Properties predicted by machine learning for possibly hypothetical materials

When Ce8MnZn7Se40 (Cmmm) is calculated with ML-r2SCAN+rVV10, the E_f is -0.97 eV/atom. We ran ML-r2SCAN on CaIrAuZn (F4̄3m) and found that its E_f is -0.29 eV/atom. When Mg12Au2Al5 (C2/m) is calculated with ML-r2SCAN, the E_f is -0.14 eV/atom. When Na₂CeGeTe₄ (P2/m) is calculated with ML-r2SCAN+rVV10, the E_f is -0.98 eV/atom. We ran ML-r2SCAN on TmPtGe₂ (Immm) and found that its E_f is -0.91 eV/atom. When Cr₃In₂NiSn₆Mo₁₂ (P4/mmm) is calculated with ML-r2SCAN, the E_f is 0.10 eV/atom. We ran ML-r2SCAN+rVV10 on Sn2TeS (Pmmn) and found that its E_f is -0.32 eV/atom. We ran ML-r2SCAN+rVV10 on Rb₈Pb₇HgCl₂₄ (P1̄) and found that its E_f is -1.72 eV/atom. We ran ML-r2SCAN on Sr₆Ca₂Sn₆Sb₂₄Rh₅ (Pmma) and found that its E_f is -0.59 eV/atom. When MgNiI₄ (P2/m) is calculated with ML-r2SCAN+U+rVV10, the E_f is -0.74 eV/atom. When MgAg₆In₅ (C2) is calculated with ML-r2SCAN, the E_f is -0.04 eV/atom. When ZrVBi (I4/mmm) is calculated with ML-r2SCAN, the E_f is -0.24 eV/atom. When Ti₉W₄ (R3̄m) is calculated with ML-r2SCAN, the E_f is 0.02 eV/atom. When TbU2Ru (Pnma) is calculated with ML-PBEsol, the E_f is -0.10 eV/atom. When ZrOsBe₄ (F4̄3m) is calculated with ML-r2SCAN, the E_f is -0.45 eV/atom. We ran ML-r2SCAN on La₃Ru₂Ga₂ (P2₁/m) and found that its E_f is -0.52 eV/atom.